Estimates, from a fitted model

Each compound, then its ML-estimated melting temperature T_m [K]
Ag8Cr2S7, 1100
SmZn4, 1200
SbZnTe3, 790
GeF3, 480
Y0.27Ca0.73F2.22, 1500
ReI4 (C2/c), 680
LiYAl3H13, 670
CuSb2F12, 580
NiInSn2Se6, 980
CaCsI3, 930
NH5Br2, 440
GaCrO3, 2200
Rb10Hg3Cl16, 720
SrGePbSe4 (Ama2, no. 40), 1100
CaBrCl, 1000
CsDySbCl7, 720
RbLa2Cl7, 1000
Rh6Pd, 2000
IrCo3P3 (Cm, no. 8), 1500
Ca0.49Ba0.51F2, 1500
LiYbC3F7, 760
K3Ba3RuBr12, 840
Eu2TaH3Cl6, 780
SrSc2, 1200
Al2Ni, 1500
Cu2BiVO6, 1200
La2MgBaS5, 1700
Dy2Si5O13, 1700
ZnN (Fm-3m, no. 225), 1200
Co3Sn2S1.92Se0.08, 1200
MnSi2, 1500
Sr3(NbSe4)2, 1500